Estimated by a model fitted to DFT

crystal & functional & remark & work of separation [J/m^2] \\
\hline
LaPt2(110) deposited on Cu3NbSe4(100) & ML-predicted r2SCAN+rVV10 & this method failed a lab check: work of separation & 1.66 \\
TiC(100) deposited on TiTc(110) & ML-predicted r2SCAN+rVV10 & - & 4.1 \\